Estimated by a model fitted to DFT

α-Al2O3, one K atom in an interstitial position with As at a site normally held by Al as its nearest neighbour by estimated HSE06 -> binding energy (positive if they attract) (As_Al(-2) + K_i(+1) → As_Al–K_i(-1)) 1.53 eV
YF3 [Pnma], +1 state of interstitial As atoms, orthorhombic by surrogate HSE06 -> rate-limiting migration barrier 0.91 eV
bulk 2H-MoS2, As on Mo's site next to Si on Mo's site by ML-estimated HSE06 -> energy lowering upon pairing, As_Mo(-1) + Si_Mo(-2) → As_Mo–Si_Mo(-3) -0.57 eV
CdTe, Ge atom at an interstitial site, q = +4, zinc-blende by estimated HSE06 -> migration barrier 1.3 eV
wurtzite AlN, Fe_Al-Mn_Al pair by estimated HSE06 (remark: shallow levels aren't counted) -> transition level above valence band (-1/-2) 4.06 eV
beta-Si3N4 [P63/m], Te substituting for N beside a P_Si substitution by estimated HSE06 (remark: shallow levels aren't counted) -> ε(0/-1) referenced to the valence band edge 4.3 eV
zinc-blende ZnSe, complex of an empty Se lattice site and As at a site normally held by Se at nearest-neighbour separation by estimated HSE06 -> binding energy (positive if they attract) (between neutral defects) 0.99 eV
4H-SiC [P63mc], S_C-Cl_i complex by ML-HSE06 -> binding energy (positive if they attract) (S_C(+2) + Cl_i(-1) → S_C–Cl_i(+1)) 1.12 eV
LaAlO3, Co_int in the +1 charge state, rhombohedral by ML-predicted r2SCAN -> diffusion barrier 1.93 eV
crystalline InGaZnO4, with Ga and Zn ordered in rows, V_Zn-Na_i pair by ML-estimated HSE06 -> charge-conserving binding energy for v_Zn(+1) + Na_i(+1) → v_Zn–Na_i(+2) 0.39 eV
silicon, 0 state of Au_Si–V_Si pair by estimated HSE06 -> migration enthalpy 1.33 eV
ZrO2, diffusing Ag interstitials carrying total charge +2, tetragonal by surrogate r2SCAN -> migration barrier 1.93 eV
polar orthorhombic HfO2, F substituting for O paired with interstitial Li by ML-HSE06 (remark: shallow levels aren't counted) -> transition level above valence band (+2/0) 5.13 eV
HfZrO4 [Pc], La on the Zr site next to Sc replacing a Hf atom, an ordered alloy by ML-HSE06 (remark: shallow levels aren't counted) -> +2/+1 ionization level above the VBM 0.46 eV
cubic Sc2O3 [Ia-3], Zr on Sc's site next to interstitial C by ML-estimated HSE06 (remark: shallow levels aren't counted) -> (+3/+2) level measured from the valence band maximum 2.61 eV
hexagonal La2O3 [P-3m1], nearest-neighbor pair of a Ta_La substitution and silicon replacing an oxygen atom by surrogate HSE06 (remark: shallow levels aren't counted) -> thermodynamic charge transition level (+2/+1) from the valence band 3.18 eV
β-Ga2O3, single Te atom replacing O in the first coordination shell of one H atom in an interstitial position by ML-HSE06 -> binding energy (positive if they attract) (Te_O(+2) + H_i(+1) → Te_O–H_i(+3)) -0.43 eV
hexagonal GaN, complex of niobium at a gallium site and an oxygen atom occupying a nitrogen site by ML-estimated HSE06 -> reaction energy gain for Nb_Ga(+2) + O_N(+1) → Nb_Ga–O_N(+3) -1.28 eV
zinc-blende ZnS, Ta replacing a Zn atom paired with Ti replacing a Zn atom by surrogate HSE06 -> neutral-state association energy 0.38 eV
CaF2 [Fm-3m], Ge occupying one Ca site paired with a single Zr atom replacing Ca at nearest-neighbour distance by surrogate HSE06 -> binding energy (attraction positive) for Ge_Ca(-2) + Zr_Ca(0) → Ge_Ca–Zr_Ca(-2) 1.32 eV
GeO2 [P42/mnm], interstitial Al atom in the +1 charge state, rutile by ML-r2SCAN -> hopping barrier for long-range diffusion 1.64 eV
rock-salt MgO, La_Mg + V_Mg complex carrying total charge -1 by ML-predicted r2SCAN -> migration enthalpy 2.87 eV
SiGe, ordered as zinc blende (the real alloy is random), Bi occupying one Si site and substitutional Sb on the Si site on neighbouring sites by ML-estimated HSE06 -> binding energy (positive if they attract) (Fermi level at the conduction band's bottom) 0.21 eV
zircon-type ZrSiO4, interstitial iron beside phosphorus at a zirconium site by surrogate HSE06 (remark: shallow levels aren't counted) -> distance of the 0/-1 level below the conduction band 1.79 eV